Estimates from a network trained on simulations for materials that may not exist (not first-principles results):

At the ML-r²SCAN with HSE06 band edges level, a TaNi2/ZnTe(001) stack (remark: this method failed a lab check) shows an electron barrier of 1.44 eV.

According to ML-r²SCAN+rVV10 with HSE06 band edges, the ZrGe2(010) (Cmcm)/CaS(100) (Fm-3m) interface (remark: this method failed a lab check) has an electron barrier of 0.58 eV.